Surrogate-model predictions

When Sc on Ga's site next to interstitial Li in beta-Ga2O3 in C2/m is calculated with ML-HSE06, the complex binding energy (positive = bound) for Fermi energy at the conduction band edge is 0.06 eV.

When a C<sub>N</sub>-C<sub>N</sub> pair in β-Si<sub>3</sub>N<sub>4</sub> is calculated with ML-estimated HSE06, the complex binding energy (positive = bound) for Fermi energy at the conduction band edge is -0.66 eV.

When a Zn<sub>Ge</sub>-Ni<sub>i</sub> pair in diamond-cubic Ge in Fd-3m, no. 227 is calculated with surrogate HSE06 (remark: shallow levels aren't counted), the charge-state transition level (-/2-) referenced to the VBM is 0.52 eV.

We ran ML-r2SCAN on Mo migration by the interstitial mechanism in ZnS in F-43m (zinc-blende, charge +1) and found that its migration barrier is 1 eV.

When a C<sub>P</sub>-Sc<sub>In</sub> pair in zinc-blende InP in F-43m, no. 216 is calculated with ML-HSE06, the complex binding energy (positive = bound) for C<sub>P</sub>′ + Sc<sub>In</sub><sup>×</sup> -> (C<sub>P</sub>-Sc<sub>In</sub>)′ is -0.03 eV.

We ran estimated HSE06 on a Bi<sub>Si</sub>-Pd<sub>Si</sub> pair in diamond cubic Si and found that its complex binding energy (positive = bound) for Fermi energy at the valence band edge is -0.19 eV.

When a Ga<sub>Be</sub>-H<sub>i</sub> pair in alpha-BeO is calculated with surrogate HSE06, the complex binding energy (positive = bound) for Ga<sub>Be</sub><sup>•</sup> + H<sub>i</sub>′ -> (Ga<sub>Be</sub>-H<sub>i</sub>)<sup>×</sup> is 1.91 eV.

We ran estimated HSE06 on a P<sub>Hf</sub>-O<sub>i</sub> pair in ferroelectric orthorhombic HfO<sub>2</sub> and found that its complex binding energy (positive = bound) for P<sub>Hf</sub><sup>•</sup> + O<sub>i</sub><sup>•</sup> -> (P<sub>Hf</sub>-O<sub>i</sub>)<sup>••</sup> is 0.74 eV.

When a Na<sub>Zn</sub>-K<sub>i</sub> pair in sphalerite ZnTe is calculated with ML-predicted HSE06, the complex binding energy (positive = bound) for Na<sub>Zn</sub>′ + K<sub>i</sub><sup>•</sup> -> (Na<sub>Zn</sub>-K<sub>i</sub>)<sup>×</sup> is 0.53 eV.

When a Pd<sub>C</sub>-Sn<sub>C</sub> pair in diamond (C) is calculated with estimated HSE06 (remark: shallow levels aren't counted), the charge-state transition level (2+/+) referenced to the VBM is 0.45 eV.

We ran surrogate HSE06 on a Li<sub>Ga</sub>-Cl<sub>i</sub> pair in wurtzite GaN in P6<sub>3</sub>mc, no. 186 and found that its complex binding energy (positive = bound) for Li<sub>Ga</sub><sup>×</sup> + Cl<sub>i</sub><sup>•</sup> -> (Li<sub>Ga</sub>-Cl<sub>i</sub>)<sup>•</sup> is 2.06 eV.

We ran ML-estimated HSE06 on a C<sub>Ti</sub>-F<sub>i</sub> pair in rutile TiO<sub>2</sub> and found that its complex binding energy (positive = bound) for Fermi energy at mid-gap is 0.56 eV.

We ran surrogate r2SCAN on diffusion of interstitial Br in SiO<sub>2</sub> in P3<sub>2</sub>21, no. 154 (α-quartz, 1- charge state) and found that its migration barrier is 0.25 eV.

We ran ML-HSE06 on a Fe<sub>Al</sub>-K<sub>Al</sub> pair in w-AlN and found that its complex binding energy (positive = bound) for Fe<sub>Al</sub><sup>×</sup> + K<sub>Al</sub><sup>×</sup> -> (Fe<sub>Al</sub>-K<sub>Al</sub>)<sup>×</sup> is 0.56 eV.

When I migration by the interstitial mechanism in Si2N2O in Cmc21 (orthorhombic, charge 0) is calculated with ML-estimated r2SCAN, the migration barrier is 0.68 eV.

When diffusion of interstitial Sb in ZrO<sub>2</sub> in P2<sub>1</sub>/c, no. 14 (monoclinic, 1+ charge state) is calculated with estimated HSE06, the migration barrier is 2.25 eV.

We ran ML-HSE06 on a Re<sub>W</sub>-Y<sub>W</sub> pair in tungstenite (WS<sub>2</sub>) in P6<sub>3</sub>/mmc, no. 194 (remark: shallow levels aren't counted) and found that its charge-state transition level (0/-) referenced to the VBM is 0.24 eV.

We ran ML-estimated HSE06 on a S<sub>O</sub>-Ta<sub>Al</sub> pair in alpha-Al<sub>2</sub>O<sub>3</sub> in R-3c, no. 167 and found that its complex binding energy (positive = bound) for Fermi energy at the conduction band edge is 0.89 eV.

We ran ML-predicted HSE06 on an Al<sub>Mo</sub>-Ca<sub>Mo</sub> pair in molybdenite (MoS<sub>2</sub>) in P6<sub>3</sub>/mmc, no. 194 (remark: shallow levels aren't counted) and found that its charge-state transition level (0/-) referenced to the VBM is 0.08 eV.

When Be on Hf's site next to Be on Si's site in HfSiO4 in I41/amd is calculated with ML-HSE06, the complex binding energy (positive = bound) for Be<sub>Hf</sub><sup>×</sup> + Be<sub>Si</sub><sup>×</sup> -> (Be<sub>Hf</sub>-Be<sub>Si</sub>)<sup>×</sup> is 1.88 eV.

When a Ni<sub>Sn</sub>-Y<sub>Sn</sub> pair in rutile SnO<sub>2</sub> is calculated with surrogate HSE06, the complex binding energy (positive = bound) for Ni<sub>Sn</sub>′′ + Y<sub>Sn</sub>′ -> (Ni<sub>Sn</sub>-Y<sub>Sn</sub>)′′′ is -0.59 eV.

When a B<sub>Si</sub>-N<sub>i</sub> pair in zinc-blende Si<sub>0.5</sub>Ge<sub>0.5</sub> (long-range-ordered alloy) is calculated with estimated HSE06 (remark: shallow levels aren't counted), the charge-state transition level (0/-) under the CBM is 0.43 eV.

When a Ga<sub>In</sub>-Se<sub>O</sub> pair in cubic In<sub>2</sub>O<sub>3</sub> is calculated with ML-predicted HSE06 (remark: shallow levels aren't counted), the charge-state transition level (2+/0) referenced to the VBM is 1.45 eV.

When a C<sub>Ca</sub>-H<sub>i</sub> pair in fluorite CaF<sub>2</sub> is calculated with ML-HSE06 (remark: shallow levels aren't counted), the charge-state transition level (-/3-) referenced to the VBM is 7.3 eV.